Estimates, from a fitted model

For each compound: ML-estimated band gap [eV]; ML-estimated Debye characteristic temperature [K]; ML-estimated ΔH_f [eV atom⁻¹]; ML-estimated highest zone-center phonon frequency [cm^-1]; ML-estimated heat conductivity [W/mK]
Mg₂.₆₄Fe₀.₃₆P₂O₈ | 4.1, 640, -2.86, 1158, 3.74
Gd2H8S3O16 | 6.9, 370, -1.86, 2638, 1.97
As1 Cu1 O1 Se1 | 1.3, 280, -0.60, 488, 1.34
GeSe₀.₄₇S₀.₅₃ | 1.4, 240, -0.33, 298, 1.51
orthorhombic Ca1 Ge1 Se4 Zn1 (space group Ama2) | 2.3, 230, -1.01, 307, 1.08
Br1 Hg3 P1 S4 | 2.6, 160, -0.35, 552, 0.471
CaW0.37Mo0.63O4 | 4.3, 370, -2.71, 919, 3.07
monoclinic B1 H2 Na1 O10 P2 Zn2 (space group C2/c) | 5.8, 470, -2.20, 2308, 1.72
monoclinic Br1 Cu2 P3 (space group C2/c) | 1.6, 290, -0.27, 429, 1.99
Na2 Nb2 S9 Y2 | 1.8, 270, -1.58, 408, 1.36
Ge1 Na1 Nb2 S10 | 1.8, 250, -0.77, 534, 1.54
Ca1 P2 Si1 | 2.1, 380, -0.83, 516, 7.7
cubic GaAs₀.₁Sb₀.₉ (space group F4̄3m) | 0.64, 280, -0.23, 243, 12.0
Na₀.₄Li₀.₆Br | 7.0, 230, -1.84, 214, 1.18
KLa0.8Nd0.2S2 | 3.6, 260, -2.13, 255, 2.14
BaZn₀.₁Cd₁.₉As₂ | 0.60, 230, -0.72, 179, 2.20
Ba3In3N5 (space group C2/c) | 1.4, 270, -0.47, 591, 3.15
Li₃ClO₄·6H₂O | 6.6, 410, -1.19, 3043, 1.39
C6H7O0.92F0.08N3S | 3.3, 290, -0.06, 3253, 2.84
GeTe₀.₂S₀.₈ | 1.0, 240, -0.28, 284, 0.83
Ag2 Re3 S6 | 0.9, 200, -0.42, 421, 1.35
Ba2Sn2As3N (space group C2) | 0.53, 210, -0.63, 547, 1.36
Al1 Ca1 F6 K1 | 11.3, 420, -3.88, 623, 2.76
Eu₀.₁La₀.₉YO₃ | 4.2, 430, -3.85, 627, 2.56
Ir0.99Ru0.01P2 | 1.0, 510, -0.73, 535, 30.3
AgCo₀.₂₅Mn₀.₇₅O₂.₀₆ | 1.3, 320, -1.29, 638, 2.21
KBa2ZnSb2 | 0.9, 180, -0.88, 197, 0.93
Au1 Cl1 S1 | 2.0, 130, -0.19, 444, 1.35
Ir1 O7 W1 Zn2 | 1.4, 370, -1.65, 864, 2.62
Gd1 Nb1 O6 Sr2 | 4.0, 430, -3.37, 763, 2.25
B8 Ba1 S13 | 3.0, 310, -0.71, 942, 2.39
tetragonal Zn₂Ga₀.₉Al₀.₁CuS₄ (space group I4̄2m) | 2.8, 350, -0.91, 393, 5.1